Ni6SbTe2 (I4mm), (101)-oriented surface / ML-RPBE / ΔE_H (RPBE): -0.29 eV
Mg2GeSe4 (Fd-3m), (111)-oriented surface / an ML model of the study of adsorption in HSE06 (starting from r²SCAN's structures) / adsorption energy E_ads of H2O calculated with the HSE06 hybrid functional: -0.96 eV
Sn2ZrSc3N2 (P3m1), (20-21)-oriented surface / ML-DFT (r2SCAN) / OH adsorption energy using the regularized-restored SCAN (r²SCAN) functional: -2.24 eV
AgRh8 (I4/mmm), (001)-oriented surface / ML-RPBE / ΔE_H (RPBE): -0.20 eV
CrPd2Si3 (Pmc21), (010) surface / ML-RPBE / ΔE_N (RPBE): -0.15 eV
Ru2Sn12Zn7Y5Ca3 (P3), (0001)-oriented surface / an ML model of the study of adsorption in HSE06+D4 (starting from r²SCAN's structures) / chlorine adsorption energy E_ads at the HSE06-D4 level: -1.66 eV
Ti4C3P (P63/mmc), (20-23)-oriented surface / ML-RPBE / ΔE_C (RPBE): 2.01 eV
Sn7ScZr14C8 (P4/mcc), (110)-oriented surface / ML-DFT (r2SCAN) / E_ad of H using r²SCAN: -0.83 eV
LaSr5N4 (C2/m), (001)-oriented surface / ML-RPBE / ΔE_C (RPBE): 3.24 eV
PtY3Te (P21/m), (010)-oriented surface / ML-RPBE / ΔE_O (RPBE): -3.04 eV
VCr2FeCaLiO8 (P-1), (001)-oriented surface / an ML model of the study of adsorption in HSE06 (starting from r²SCAN's structures) / HSE06 adsorption energy of H: -0.65 eV
InRhMg2Ba (P4/mmm), (101)-oriented surface / ML-DFT (r2SCAN) / E_ad of H using r²SCAN: -0.62 eV
WMgRb4Si4O14 (P-4n2), (111)-oriented surface / an ML model of the study of adsorption in HSE06 (starting from r²SCAN's structures) / adsorption energy E_ads of OH calculated with the HSE06 hybrid functional: 0.60 eV
Y3ScCuNi3O10 (P-1), (102) surface / ML-RPBE / ΔE_H (RPBE): -0.95 eV
Ga16Os7Zr6 (Fm-3m), (111)-oriented surface / ML-DFT (r2SCAN) / E_ad of H using r²SCAN: -1.22 eV
Nb5MoGa2 (P-4m2), (001) surface / ML-RPBE / ΔE_H (RPBE): -0.84 eV